Predictions of a model fitted to DFT for real and hypothetical materials

compound & space group & functional & remark & result \\
\hline
Ba2YSn2C4 & C2/m & ML-r2SCAN+rVV10 & - & bulk modulus 44 GPa \\
Sc2CoNi3Al3 & Amm2 & ML-r2SCAN meta-GGA & - & R(650 nm) 56 % \\
ZrZnGa & P6$_3$/mmc & ML-r2SCAN meta-GGA & - & constant-volume specific heat capacity at 298 K 0.31 kJ/(kg K) \\
SiO$_2$–Nb$_2$O$_5$–La$_2$O$_3$–Sc$_2$O$_3$ glass (64.9 mol% SiO$_2$, 20.3 mol% Nb$_2$O$_5$, 11.5 mol% La$_2$O$_3$, 3.4 mol% Sc$_2$O$_3$) & - & ML-r2SCAN+rVV10 & a learned potential made the glass & mean number of nearest neighbours around a cation 5.1 \\